Estimates, from a fitted model

For each compound: ML-estimated hardness [GPa]; ML-estimated energy of formation [eV/atom]
Hf0.3Nb0.7B2: 23.2 -0.84
Al2.9285Ni2.0495Mn0.0033Co0.0187: 14.1 -0.59
Ca1.51Eu2.49In3Ge4: 2.89 -0.64
BaZn2Ge2S7: 3.52 -1.03
Co2SnPd: 4.32 -0.19
EuB0.5Rh3C0.5: 5.3 -0.53
La5MgGa0.1Si1.9: 2.90 -0.52
WAs0.196N0.784: 15.4 -0.23
Rh5Ge: 3.85 -0.18
Sn0.98Ge0.02: 1.10 -0.03
BeSiP2: 12.7 -0.50
Nd2ZnSi2: 5.6 -0.75
La0.4Ba0.6GaGe: 3.29 -0.67
SiWC: 15.3 -0.21
MnGaCu2: 2.60 -0.12
FeTe6: 1.03 -0.06